Calculated results with some random noise added

When B on C's site next to N on C's site in 4H-SiC (space group P63mc) is calculated with approximate HSE06, the charge transition level (+1/0) below the conduction band minimum is 2.41 eV.